A fitted model's guesses for materials that may not exist (not simulated directly).

## Na$_2$CuSb (Cmcm, #63)
ML-DFT-r2SCAN results
formation energy per atom: -0.38 eV atom⁻¹

## crystalline MoLaTi$_2$/amorphous ZrO$_2$
ML-DFT-r2SCAN results
remark: a learned potential made the glass
work per unit area to separate the interface without relaxation: 4.12 J/m^2

## Zn4AsPCl2O8 (P-1)
ML-DFT-r2SCAN results
effective mass of holes: 5.0 m₀

## 2L-GaBiTe$_3$
ML-r²SCAN+rVV10 results
remark: this method failed a lab check
work of separation: 0.274 J/m^2